Neural-network predictions for materials that may not exist (not calculations):

[ML-r²SCAN] TaW2C2 (R-3m), (0001) surface: WF = 4.92 eV
[ML-r²SCAN] TiSn3Se8 (Immm), neutral Sn vacancy, Sn-rich: defect formation enthalpy ΔHf = 2.84 eV
[ML-r²SCAN] Hg in Rh at 650 K: free energy change per solute atom on segregation from the bulk to grain boundaries = -0.70 eV
[ML-r²SCAN] Gd₂GeO₅ (P2₁/c), (101̄)-oriented surface: ionisation energy = 6.55 eV
[ML-r²SCAN] tellurium in copper at 700 K: free energy change per solute atom on segregation from the bulk to grain boundaries = -0.93 eV
[ML-r²SCANh] LaIrS₃ (Pmn2₁): static relative permittivity = 19.4
[ML-r²SCAN+rVV10] amorphous Zn58B35In7 oxide (remark: a learned potential made the glass): Young's modulus = 80 GPa
[ML-r²SCAN] Li₃NbO₄ (I4/mmm) (remark: without LO-TO splitting): ω_max(Γ) = 686 cm-1
[ML-r²SCAN+rVV10 with HSE06 band edges] tetragonal CuGaS₂(101)/monoclinic HfS₃(001) interface: valence-band edge of CuGaS₂ above that of HfS₃ = 0.96 eV
[ML-r²SCAN+rVV10 with HSE06 band edges] monolayer α-In₂Se₃ (tetrahedral In down) on a PtTe₂ electrode (remark: this method failed a lab check): Schottky barrier height for electrons = 0.39 eV
[ML-r²SCAN with HSE06 band edges] SrCuO2 (Cmcm), Rb on Sr's site (remark: further charges may be stable): (0/-) charge transition level above the VBM = 0.66 eV
[ML-r²SCAN] Ta₈InC₄ (C2/m): Drude plasma frequency = 2.91 eV